Q: What does ML-r²SCAN give for Ba2PtTe3 [Fmmm]?
A: The predicted energy band gap is 0.04 eV.

Task: estimate the ML-r²SCAN result for tetragonal Nb2ZrSi2 [P4/mbm].
Answer: predicted energy band gap 0.00 eV

Task: estimate the ML-r²SCAN result for monoclinic YTa6C2 [C2/c].
Answer: predicted energy band gap 0.00 eV

Task: estimate the ML-r2SCAN+rVV10 result for orthorhombic KBi2AgS4 [Cmcm].
Answer: predicted energy band gap 1.06 eV

Q: What does ML-r²SCAN give for orthorhombic Mg4Pd3Cu [Fmmm]?
A: The predicted energy band gap is 0.00 eV.

Task: estimate the ML-r2SCAN+U result for Ta2VGaMo2O12 [P42].
Answer: predicted energy band gap 1.17 eV

Q: What does ML-r²SCAN give for K3NaRh2O6 [C2/m]?
A: The predicted energy band gap is 0.05 eV.

Q: What does ML-r²SCAN give for tetragonal NiRhIrPt [P4mm]?
A: The predicted energy band gap is 0.00 eV.

Q: What does ML-r²SCAN give for tetragonal VNi15Si4 [P4/mmm]?
A: The predicted energy band gap is 0.00 eV.

Q: What does ML-r²SCAN give for cubic Ru3Si [Pm-3m]?
A: The predicted energy band gap is 0.00 eV.

Q: What does ML-r²SCAN give for hexagonal YTiNbB6 [P63/mmc]?
A: The predicted energy band gap is 0.00 eV.

Q: What does ML-PBEsol give for monoclinic URe2GeB3 [C2/m]?
A: The predicted energy band gap is 0.00 eV.